Estimated by a model fitted to DFT

1. rock-salt TaC, Nb_Ta + V_Ta complex: estimated r2SCAN energy barrier for diffusion (excluding formation) 4.94 eV